K2B4O9 (P63/m, hexagonal), at 300 K / ML-r²SCAN / tunnelling contribution as a percentage of thermal conductivity: 25.4
AgCd2AlS4 (I-42m, tetragonal), interstitial H atom, in the growth that favours it most / ML-r2SCAN with HSE06 band edges (remark: further charges may be stable) / ΔEf(q = -1) with the Fermi energy at the VBM: 4.13 eV
InGe (P31m, trigonal) / ML-r²SCAN / electronic density of states at the Fermi level N(EF): 0.228 per eV per atom
SrLa2As (R-3m, rhombohedral) / ML-r2SCAN+rVV10 / reflectivity for light of wavelength 650 nm: 41.2 %
(100) Ba2BrClF10 surface (P21/m, monoclinic) / ML-r²SCAN / azimuthally averaged tensile surface stress: 0.30 N/m
NbV7Mo4 (P-1) / ML-r²SCAN / maximum plasma frequency: 5.71 eV
TiCu3 (I4/mmm) / ML-r²SCAN / imaginary dielectric function ε2 (interband only) at 2 eV: 16.1
SrVPt2 (P4/mmm, tetragonal) / ML-r²SCAN / reflectivity for light of wavelength 550 nm: 53.1 %